Estimated by a model fitted to DFT

formula, theory, remark, interfacial work of separation [J m-2]
cubic ScPdSb(100) covered by cubic TiIr3(110), surrogate r2SCAN+rVV10, this method failed a lab check: work of separation, 3.3
orthorhombic ScGe2(021) covered by MAX-phase Ti2GaN(0001), surrogate r2SCAN+rVV10, -, 3.9
AgMg(110) on a SrMoO4(001) substrate, surrogate r2SCAN+rVV10, this method failed a lab check: a work of adhesion's change between two substrates, 0.7
anti-ThCr2Si2-type La2BiO2(101) covered by tetragonal MnAl(001), surrogate r2SCAN+rVV10, -, 1.9
hexagonal Sr(0001) covered by tetragonal MnGa(001), surrogate r2SCAN+rVV10, -, 2
Pm-3m TiRu(111) on Cmcm SrSn(010), surrogate r2SCAN+rVV10, -, 2
cubic CuBr(111)A covered by hexagonal Co(10-10), surrogate r2SCAN+rVV10, this method failed a lab check: work of separation, 1.3
cubic Fe(111) covered by monoclinic Nb6C5(110), surrogate r2SCAN+rVV10, -, 4.3
tetragonal Cu2ZnGeS4(001) covered by cubic ZrB12(100), surrogate r2SCAN+rVV10, this method failed a lab check: work of separation, 1.6
tetragonal Ti2N(110) covered by cubic ZrRu(100), surrogate r2SCAN+rVV10, -, 4.8
P42/nmc HfO2(001) on Immm K2PtS2(011), surrogate r2SCAN+rVV10, -, 0.5
hexagonal YCu5(0001) covered by body-centered cubic Li(111), surrogate r2SCAN+rVV10, -, 2.3